Compound	Symmetry	Method	Remark	Result
MgIn3Ga2	C2/m, monoclinic	ML-r2SCAN	-	states at the Fermi level 0.366 per eV per atom
non-crystalline Fe73Li17Pb10	-	ML-r2SCAN	a learned potential made the glass	mean coordination 11.7
CdAlPS	R3m, rhombohedral	ML-HSE06	-	density 3.70 g/cm³
K(110)/NaF(110) (rock salt structure) interface	-	ML-r²SCAN+rVV10	-	spacing 2.36 Å